Calculated results with some random noise added

monoclinic ZrO2, V_O vacancy beside substitutional Si on the Zr sublattice by approximate HSE06 (remark: some electrons of Si_Zr(-2) may be the host's own) -> binding energy (positive if they attract) (Si_Zr(-2) + v_O(0) → Si_Zr–v_O(-2)) 0.5 eV
α-quartz SiO2 (P3221), N atom occupying an O site next to substitutional Zr on the Si sublattice by approximate HSE06 -> binding energy (positive if they attract) (N_O(+1) + Zr_Si(0) → N_O–Zr_Si(+1)) 0.13 eV
HfZrO4 (Pc), nearest-neighbour configuration of the Al_Zr substitutional defect and a single La atom replacing Hf, an ordered alloy by approximate HSE06 -> energy released by the reaction Al_Zr(-1) + La_Hf(-1) → Al_Zr–La_Hf(-2) 0.44 eV
beta-Ga2O3, Zr replacing a Ga atom beside F at an O site by approximate HSE06 -> binding energy (positive if they attract) (F_O(+1) + Zr_Ga(+1) → F_O–Zr_Ga(+2)) -0.74 eV
bromellite (BeO), missing Be atom next to a H interstitial by approximate HSE06 -> charge-conserving binding energy for v_Be(-1) + H_i(+1) → v_Be–H_i(0) 3.24 eV
α-Al2O3, N on O's site next to Y on Al's site by approximate HSE06 -> pair binding energy at total charge 0 -0.44 eV
diamond cubic Si (Fd-3m), Bi on Si's site next to interstitial Si by approximate HSE06 -> binding energy (positive if they attract) (Bi_Si(+1) + Si_i(-1) → Bi_Si–Si_i(0)) 0.8 eV
BN (F-43m), nearest-neighbor pair of a Si_B substitution and a Si atom occupying a B site by approximate HSE06 -> binding energy of the 0 complex 2.7 eV